Estimates for ideal, clean interfaces

formula, method, remark, work of separation [J/m²]
Pm-3m Ni3Si(111) on Pnma PdGe(101), estimated r2SCAN+rVV10, -, 3.1
YGe(111) grown on MoSe2(0001), estimated r2SCAN+rVV10, this method failed a lab check: work of separation, 0.6
I4/mcm CuAl2(101) on Pm-3m VIr3(100), estimated r2SCAN+rVV10, -, 4.8
CaSe(100) grown on RuGe(100), estimated r2SCAN+rVV10, -, 1